Y2I7BiSi3 (space group I-4m2)
functional: ML-DFT (r2SCAN)
elastic shear modulus: 8 GPa